Neural-network predictions for real and hypothetical materials (not first-principles results).

| formula | space group | functional | bulk modulus [GPa] |
|---|---|---|---|
| monoclinic Er5Al4 | C2/m | ML-DFT (r2SCAN) | 64 |
| hexagonal ErCuIn | P-62m | ML-DFT (r2SCAN) | 88 |
| trigonal Hf9Zn3O4 | P3m1 | ML-DFT (r2SCAN) | 159 |
| Hf2Ti2InS8 | P3m1 | ML-DFT (r2SCAN) | 30 |